Machine-learning estimates, not calculations

We ran ML-r2SCAN+rVV10 on a Nb(110)/ZnSiN2(010) junction (remark: this method failed a lab check: work of separation) and found that its work of separation is 3.1 J/m².